Estimates, from a fitted model

Columns: ML-estimated static dielectric constant; ML-estimated Debye temperature [K]; ML-estimated atomic volume Ω [Å³]
CsTaS1.2Se0.8O7 = 16.3 263 16.75
Ba2HoNbLa0.0004Ce0.0176O6.04 = 39.7 438 15.02
Zr7P4O8 = 19.4 494 14.30
Cs3Cr2NO3 = 10.9 209 21.0
Ta4Ca3Sr2S15 = 31.9 273 22.2
Ca2LiInGa4O10 = 12.1 459 11.97
Ba2As6O17 = 10.1 378 13.48
PrNbO4 = 19.3 391 13.57